Estimates from a network trained on simulations for known or invented materials (not first-principles results)

Formula & Symmetry & Functional & Highest Γ-point LO phonon wavenumber [1/cm] \\
\hline
LaScS$_{3}$ (lanthanum scandium sulfide) & Pnma, No. 62 & ML-r2SCAN & 387 \\
TiCl4 & P2/c & ML-r2SCAN+rVV10 & 514 \\
CsAsSe3 & P21 & ML-r2SCAN & 292 \\
LiBa4MnWTeO12 & Cm, no. 8 & ML-r2SCAN+U & 827 \\
LiYTc$_{3}$O$_{8}$ (lithium yttrium technetium oxide) & P-1, No. 2 & ML-r2SCAN+U & 762 \\
Er$_{7}$DyNa$_{7}$RbSe$_{16}$ & P-1, No. 2 & ML-r2SCAN+rVV10 & 228 \\
CdMnGe$_{2}$N$_{4}$ & I-4, No. 82 & ML-r2SCAN & 772 \\
Al$_{3}$AgAs$_{2}$O$_{2}$ & P-4m2, No. 115 & ML-r2SCAN & 751 \\
wurtz-stannite CdCu$_{2}$SiSe$_{4}$ & - & ML-r2SCAN & 422 \\
MoSe$_{2}$F & C2/m, No. 12 & ML-r2SCAN & 473 \\
FeV$_{3}$O$_{8}$ (iron vanadium oxide) & Cm, No. 8 & ML-r2SCAN+U & 966 \\
Ga$_{5}$Hf$_{3}$BaGeN$_{10}$ & P2$_{1}$/m, No. 11 & ML-r2SCAN & 802 \\